Estimates, from a fitted model

For each compound: ML-estimated energy gap [eV]; ML-estimated Debye temperature Θ_D [kelvin]; ML-estimated highest Γ-point phonon frequency [wavenumbers]; ML-estimated Youngs modulus [GPa]
Sr1.03La0.97FeSbO6: 1.8 435 716 166
Eu2MnGe2S5.9Sb0.1O: 2.3 252 591 56
Sc3H18RhN6F12: 3.7 418 2669 49.3
SrMgGeSe4: 2.4 229 333 48.1
TlYbO2: 2.9 240 512 98
Sn0.95Sb0.05O2: 3.9 538 798 251
Sr3Ga2S6: 3.1 269 401 60
Cs0.44Rb0.56SnI3: 1.4 115 109 18.4
Hg2(H4SeO6)(H6SeO6)·2H2O: 4.0 225 2842 23.1
Sn3SBrCl3: 2.5 168 294 28.5
K2AgAl3Se6: 2.8 197 421 32.2
Ta0.09Mo0.91S2: 1.7 307 467 95
Zn0.52Cu1.48O: 1.9 240 565 49.3
MnS1.9O0.1: 2.0 349 511 88
Na2Cd0.94Zn0.06Ge2S6: 2.8 228 444 33.2
Pr2MgPtO6: 2.4 411 672 188
CsHg0.2Cd0.8Cl3: 4.0 198 278 36.7
GaI2.76N0.24 (R-3): 2.6 112 556 17.0
GaAs0.99Bi0.01: 1.3 338 270 110
NaCrIn2Se2S9: 1.7 220 453 33.0
Y0.99Gd0.01PO4: 8.5 558 1061 163
Ba7In2S6F8: 2.8 262 382 70
Na3Yb3SiO8: 4.0 421 811 138
SrBrI: 5.5 156 148 29.2